This document contains no calculations or measurements, only machine-learned estimates of what each named method would give. Some random noise has been added.

For an interface holding C at an areal density of 7.8 nm^-2 between W(110) and TaN-ended Ta2N(10-11) (ε-Fe2N structure) (remark: this method has passed no lab check, and failed one on pairs that react), ML-estimated r2SCAN+rVV10 gives the relaxed work of separation (cost per unit area of detaching the film, with the impurity on the more favourable face) as 3.59 J/m².
In this work, the relaxed work of adhesion for a layer of Nb(110) on a substrate of Nb2O5(111) (B-type pentoxide structure) with B at 0.85 monolayer coverage sandwiched between them (remark: this method failed a lab check: a work of adhesion's change between two substrates) at the ML-estimated r2SCAN+rVV10 level is about 1.25 J/m².
Q: What is the ML-estimated r2SCAN bulk-to-interface segregation energy for the Ti_i defect in the interfacial region of NiSi2/SiGe(001) (remark: an idealized interface)? A: about -2.63 eV.
Going by ML-estimated HSE06, the pair dissociation energy (energy needed to split the neutral pair into isolated neutral defects) for the O interstitial with F substituting for O as its nearest neighbour in anatase TiO2 should be 1.9 eV.
The ML-estimated HSE06 result for the pair binding strength (energy by which the neutral pair lies below its separate neutral constituents) of an interstitial Ni atom and the N_i defect on neighbouring sites in Ge (Fd-3m) is 1.74 eV.
At the ML-estimated HSE06 level, the binding energy (drop in energy from two distant neutral defects to one neutral pair) for the 1NN complex of a single Zn interstitial with the O_F substitutional defect in fluorite CaF2 is 5.86 eV.
If ML-estimated r2SCAN is used for the Pd(111)/ZrO2(210) (polar orthorhombic hafnia structure) interface after the addition of 0.31 ML of Mg (remark: not checked against measurements), the resulting relaxed separation work (lower of the values for leaving the impurity on the film or on the substrate) is 1.9 J/m2.
Modelling an overlayer of Pd(111) on tetragonal zirconia-type ZrO2(001) with 2.6 atoms of N per square nanometre at the buried interface (remark: not checked against measurements) with ML-estimated r2SCAN, one finds that the relaxed interfacial work of separation is 0.39 J/m².
With exchange and correlation described by ML-estimated r2SCAN, the interface segregation energy (referenced to the dopant inside the semiconductor, negative if the best interface site attracts it) for the Hf2Au (relaxed from COD 1510176)/Si(110) interface with one Zn atom in place of a host Si atom (remark: an idealized interface) is -1.28 eV.
When the nearest-neighbour configuration of substitutional As on the O site and one F atom in an interstitial position in SnO (P4/nmm) is treated with ML-estimated HSE06, the association energy (energy released on pairing, with all species neutral) is 0.3 eV.
Within the ML-estimated HSE06 approximation, the association energy (energy released on pairing, with all species neutral) for the 1NN complex of Sc at an interstitial site with Be at a site normally held by Ge in quartz-type GeO2 takes the value 7.4 eV.
For the relaxed separation work for In(101) on Al2O3(0001) (corundum structure) with 8.9e14 F atoms per square centimetre trapped beneath the film (remark: this method failed a lab check: a work of adhesion's change between two substrates), the ML-estimated r2SCAN+rVV10 value is 1.6 J/m2.
Entry for the O vacancy next to a single Li interstitial in TiO2 (P42/mnm): ML-estimated HSE06 neutral-state binding energy = 0.62 eV.
Based on ML-estimated HSE06, the binding energy (separated minus paired, all defects neutral) for Te occupying one O site directly beside a single Sc atom replacing Si in α-quartz SiO2 is estimated at 1.8 eV.
The ML-estimated r2SCAN prediction for the relaxed separation work of the interface between In(101) and polar orthorhombic hafnia-type ZrO2(210) containing 9.5e14 Cl atoms per square centimetre (remark: not checked against measurements) is about 0.55 J/m2.
We report the ML-estimated r2SCAN segregation energy per dopant atom for Zr at an interstitial site at the junction of Cu and Ge(110) (remark: an idealized interface) as -2.1 eV.
As for a substitutional Al atom at the junction of Os and Ge(111) (remark: an idealized interface), the interfacial dopant segregation energy with ML-estimated r2SCAN comes out at -1.0 eV.
With exchange and correlation described by ML-estimated HSE06, the pairwise binding energy for a single Nb atom replacing Si adjacent to Sb occupying one Si site in β-Si3N4 (remark: all defects neutral) is about 1.1 eV.
